Approximate values: calculated results with some random noise added.

At the approximate hybrid DFT (HSE06) level, the migration barrier (within the (0 0 1) plane) for Sn hopping between interstitial positions in 4H-silicon carbide (#186, net charge 0) (remark: r2SCAN's barrier changed by +0.55 eV from the smaller supercell to the larger, so it may not be converged in the cell's size) is about 2.93 eV.
For In migration by the vacancy mechanism in Ga2O3 (C2/m, β-phase, on Ga's site, paired with a vacancy of Ga, charge -3) (remark: The r2SCAN search in the smaller supercell gave a path whose top lies 0.4 eV above this path's highest saddle in that same cell), the approximate DFT (r2SCAN) migration barrier (along [0 1 0]) is 1.3 eV.
The short answer is that the approximate DFT (r2SCAN) migration barrier (in all three dimensions) for F migration by the interstitial mechanism in TiC (Fm-3m, rock-salt) is 5.06 eV.
Method: approximate hybrid DFT (HSE06); property: migration barrier (in all three dimensions); structure: S migration by the interstitial mechanism in SiC (F-43m, 3C, charge 0) (remark: r2SCAN's barrier changed by +0.32 eV from the smaller supercell to the larger, so it may not be converged in the cell's size); value: about 1.5 eV.
Based on approximate hybrid DFT (HSE06), the migration barrier (within the (0 0 1) plane) for Zn migration by the interstitial mechanism in SnO (P4/nmm, tetragonal, charge +2) is estimated at 0.9 eV.
